Estimated by a model fitted to DFT

Task: estimate the estimated r2SCAN+rVV10 result for cubic LuPd(110) on top of cubic Cu₃Au(111).
Answer: work of separation W_sep 2.95 J m⁻²